Mg16.7La14.3Ta8.8O60.2 glass / ML-r2SCAN (remark: a learned potential made the glass) / formation energy per atom: -3.18 eV per atom
amorphous Ti44Si33Sc23 oxynitride with 25% N / ML-r2SCAN (remark: a learned potential made the glass) / formation energy per atom: -2.59 eV per atom
amorphous Si59Al41 oxynitride with 34% N / ML-r2SCAN (remark: a learned potential made the glass) / formation energy per atom: -2.28 eV per atom
GaAlTeSe glass (atomic ratio Ga:Al:Te:Se = 19:5:32:44) / ML-r2SCAN+D3 (remark: a learned potential made the glass) / formation energy per atom: -0.29 eV per atom
amorphous Al46Si39Y15 oxide / ML-r2SCAN (remark: a learned potential made the glass) / formation energy per atom: -3.14 eV per atom
amorphous Sb30Se42Te28 / ML-r2SCAN+D3 (remark: a learned potential made the glass) / formation energy per atom: -0.07 eV per atom
amorphous Ge oxynitride with 39% N / ML-r2SCAN (remark: a learned potential made the glass) / formation energy per atom: -1.43 eV per atom
Sc36Mg3.9Ta3.5O36.8N19.8 glass / ML-r2SCAN (remark: a learned potential made the glass) / formation energy per atom: -2.62 eV per atom
amorphous Sr39Ta28Al26Si7 oxide / ML-r2SCAN (remark: a learned potential made the glass) / formation energy per atom: -3.17 eV per atom
amorphous Al40La39Si21 oxide / ML-r2SCAN (remark: a learned potential made the glass) / formation energy per atom: -3.36 eV per atom
amorphous As16Si11Ge73 / ML-r2SCAN+D3 (remark: a learned potential made the glass) / formation energy per atom: -0.14 eV per atom
Ta27.6Ti1.1O71.3 glass / ML-r2SCAN (remark: a learned potential made the glass) / formation energy per atom: -2.76 eV per atom
amorphous Y62C21Al17 oxide / ML-r2SCAN (remark: a learned potential made the glass) / formation energy per atom: -3.40 eV per atom
AlGeAsSbSe glass (atomic ratio Al:Ge:As:Sb:Se = 11:43:26:10:10) / ML-r2SCAN+D3 (remark: a learned potential made the glass) / formation energy per atom: -0.19 eV per atom
Si26Ti8.1Al2.6O46.3N17.1 glass / ML-r2SCAN (remark: a learned potential made the glass) / formation energy per atom: -2.37 eV per atom
amorphous Ge35Si22Te26As17 / ML-r2SCAN+D3 (remark: a learned potential made the glass) / formation energy per atom: 0.05 eV per atom